Estimated by a model fitted to DFT

| Crystal | Theory | Remark | Work of separation (WoS) [J m⁻²] |
|---|---|---|---|
| hexagonal MnSb(10-10)/cubic K2PdCl6(110) junction | ML-r²SCAN+rVV10 | this method failed a lab check: work of separation | 1.13 |
| tetragonal CoPt(100)/tetragonal KrF2(101) junction | ML-r²SCAN+rVV10 | this method failed a lab check: work of separation | 3.81 |
| orthorhombic SrCO3(001)/orthorhombic Ag2SO4(001) junction | ML-r²SCAN+rVV10 | - | 0.81 |
| CrSi2-type NbGe2(10-10)/MAX-phase Zr2InN(10-10) junction | ML-r²SCAN+rVV10 | - | 2.52 |